Estimates, from a fitted model

Columns: ML-estimated thermal conductivity [W/(m K)]; ML-estimated highest phonon frequency [THz]
cubic Ca<sub>0.76</sub>Ba<sub>0.24</sub>F<sub>2</sub> (Fm-3m) is 3.85 11.1
Tm<sub>0.13</sub>Sc<sub>0.87</sub>BO<sub>3</sub> is 10.4 40.0
cubic Ca<sub>2.91</sub>Fe<sub>0.09</sub>Al<sub>2</sub>Ge<sub>3</sub>O<sub>12</sub>H<sub>0.28</sub> (Ia-3d) is 4.99 30.0
CeAg₃Sb₂ is 1.30 5.01
AlIn7P8 is 12.0 11.8
GdSr<sub>4</sub>B<sub>3</sub>O<sub>10</sub> is 1.53 38.0
Cs2LiBiBr6 is 0.271 6.42
Na<sub>2</sub>AgBi is 1.01 5.81
cubic Zn<sub>0.4</sub>Cu<sub>0.6</sub>O (Fm-3m) is 4.37 17.6
Ag2PbS2 is 0.390 7.73
ZnGeSb<sub>2</sub> is 7.4 7.10
BrYH<sub>2</sub>O<sub>4</sub> is 1.70 61.5
K<sub>3</sub>Mn<sub>3</sub>In<sub>6</sub>BiTe<sub>15</sub> is 0.60 6.26
Cr3S2 (R32) is 3.86 11.4
TeF6 is 1.91 22.0
Er<sub>2</sub>Ge<sub>6</sub>O<sub>21</sub>Y<sub>2</sub>Yb<sub>2</sub> is 3.48 27.1
Mn<sub>2</sub>SeO is 3.34 13.2
CuSb<sub>2</sub>MoO<sub>7</sub> is 1.79 26.3
Tl<sub>3</sub>Br<sub>4</sub>Cl<sub>5</sub> is 0.51 9.25
cubic Sr<sub>6</sub>TiO<sub>8</sub> (Fm-3m) is 2.26 17.1
Ge<sub>7</sub>Pb is 4.00 8.49
Sr<sub>4</sub>Gd<sub>2</sub>CdIn<sub>2</sub>Te<sub>11</sub> is 0.60 5.88
MgGeP<sub>2</sub> is 21.5 12.1
cubic NbCrSn (F-43m) is 4.12 7.99